Estimates for ideal, clean interfaces

- FeNi₃(111)/PtSe₂(0001) interface: ML-predicted r2SCAN+rVV10 work of separation 1.77 J/m²
- P-62m Pt2Ge(10-11) on Fddd RuAl2(111): ML-predicted r2SCAN+rVV10 (remark: this method failed a lab check: work of separation) work of separation 3.56 J/m²
- cubic La(110)/Ir₃Ge₇(110) interface: ML-predicted r2SCAN+rVV10 work of separation 3.1 J/m²
- CsCl(100)/MgAl₂O₄(100) interface: ML-predicted r2SCAN+rVV10 work of separation 1.07 J/m²
- Ag(110)/YIr₂(110) interface: ML-predicted r2SCAN+rVV10 work of separation 2.8 J/m²
- polar orthorhombic hafnia-structured ZrO₂(110) covered by Os(0001): ML-predicted r2SCAN+rVV10 (remark: this method failed a lab check: a work of adhesion's change between two substrates) work of separation 1.97 J/m²
- I-42m Cu2CdSnTe4(001) on F-43m BP(100): ML-predicted r2SCAN+rVV10 work of separation 1.08 J/m²
- Co(0001) on WO2(111) (tugarinovite structure): ML-predicted r2SCAN+rVV10 (remark: this method has passed no lab check, and failed one on pairs that react) work of separation 2.17 J/m²
- LaSb(100)/monoclinic MoO₂(010) interface: ML-predicted r2SCAN+rVV10 work of separation 1.2 J/m²
- Nb₃Pt(100)/A15 W(111) interface: ML-predicted r2SCAN+rVV10 work of separation 5.33 J/m²
- NbPd₃(001)/Ti₈C₅(011̄2) interface: ML-predicted r2SCAN+rVV10 work of separation 3.8 J/m²
- R-3m NaHF2(11-20) on P63mc InN(10-10): ML-predicted r2SCAN+rVV10 work of separation 0.84 J/m²